- trigonal BaCd2Sb2 (space group P-3m1): ML-DFT-HSE06 predicted band gap 0.6 eV
- MgHg2S3 (space group Cmc21): ML-DFT-r2SCAN mean electron mass 0.15 electron masses
- TaHf2Co2NiB3 (space group Amm2), (010) surface: ML-DFT-r2SCAN surface energy 3.0 J/m²
- BeO(10-10) on an AlGa3N4(010) [wurtzite (11-20)] substrate: ML-r2SCAN+rVV10 with HSE06 band edges valence offset (film less substrate) -2.1 eV
- orthorhombic Ba2CaO3 (space group Cmce): ML-DFT-r2SCAN mean electron mass 0.7 electron masses
- C10H22O2 (space group P21/c), (12-1) surface: ML-r2SCAN+rVV10 ionization potential 5.9 eV
- Zr4Ti8Ge2P3W2C9 (space group C2/m), P and C on each other's sites, charge: 0: ML-DFT-r2SCAN energy to exchange two nearby atoms 1.9 eV
- triclinic CuFe2H2O10P2 (space group P-1): ML-r2SCAN+U (remark: without LO-TO splitting) top optical phonon 3639 cm⁻¹
- orthorhombic Bi2Mg10Te7 (space group Imm2), Mg monovacancy: ML-DFT-HSE06 (remark: further charges may be stable) transition level above valence band (0/-1) 0.7 eV
- amorphous SiO2/HfO2 stack with an oxide layer whose cations are 50% sodium and 50% tin: ML-DFT-r2SCAN (remark: a learned potential made the glass; this method failed a lab check; the HfO2 is largely crystalline) threshold shift -0.84 V
- monoclinic HgO16Se16Zn31 (space group C2): ML-DFT-r2SCAN electronic permittivity by r2SCAN 6.1
- orthorhombic Ge2SnTa5 (space group Fmmm), (102)-oriented surface: ML-DFT-r2SCAN work function 4.2 eV
- Pd2Si/6H-SiC(000-1): ML-DFT-r2SCAN interface energy 1.8 J/m²
- tetragonal AlCoMgO4 (space group P4_122), (100)-oriented surface: ML-r2SCAN+U ionization potential 5.7 eV
- a-Al2O3 with a largely disordered YPb overlayer: ML-DFT-r2SCAN (remark: a learned potential made the glass; this method failed a lab check) effective work function 3.4 eV
- monolayer PtS2 on Cu3Au(111): ML-r2SCAN+rVV10 with HSE06 band edges (remark: this method failed a lab check) electron barrier 1.0 eV
- interface of GaAs with In0.375Al0.625As0.6875Sb0.3125 on GaSb(001): ML-HSE06 with spin–orbit coupling (remark: this method failed a lab check) hole barrier from the first layer into the second 0.3 eV
- FeMnPdAl (space group F-43m): ML-DFT-r2SCAN energy of formation -0.4 eV per atom
- orthorhombic Ca5Co3Ga8In2Ni12 (space group Pmmn), (110)-oriented surface: ML-DFT-r2SCAN work function 3.6 eV
- hexagonal HfKN7Si4 (space group P6_3mc): ML-DFT-HSE06 electronic permittivity 4.5
- Ag2CdSiTe4 (space group I-42m), F on Te's site, in the growth that favours it most: ML-r2SCAN+rVV10 with HSE06 band edges (remark: further charges may be stable) formation energy with Fermi level in mid gap 1.8 eV
- LiLaSiO4 (space group P21/c): ML-DFT-HSE06 predicted band gap 6.5 eV
- Ti-doped Pt at 550 K: ML-DFT-r2SCAN free energy of segregation to grain boundaries 0.0 eV
- LaAlO3(10−14) (rhombohedral perovskite structure)–Hf(0001) interface: ML-r2SCAN+rVV10 with HSE06 band edges electron barrier 0.9 eV
- rhombohedral BaBiIMg (space group R-3m): ML-DFT-HSE06 predicted band gap 1.8 eV
- Sc3CoC4/Cd2SeTe(110): ML-r2SCAN with HSE06 band edges (remark: this method failed a lab check) electron barrier -0.3 eV
- monoclinic As6Ge2NbTa (space group Cm): ML-r2SCAN+rVV10 (remark: without LO-TO splitting) top optical phonon 304 cm⁻¹
- NaF(100) on a PbSe(110) substrate: ML-r2SCAN+rVV10 with HSE06 band edges valence offset (film less substrate) -4.5 eV
- a-H26N5Si69 (2.151 g/cm3): ML-r2SCAN+rVV10 (remark: a learned potential made the glass) formation energy 0.1 eV/atom
- interface of In0.875Ga0.125As0.25P0.75 with InxAl1−xP (x = 0.5625) on InP(001): ML-HSE06 with spin–orbit coupling (remark: this method failed a lab check) electron barrier from the first layer into the second 0.5 eV
- Ag4TeS5 (space group P-1): ML-r2SCAN+rVV10 bulk modulus 36 GPa
- monolayer Bi2Te3 on VS2: ML-r2SCAN+rVV10 unrelaxed work of separation 0.3 J/m²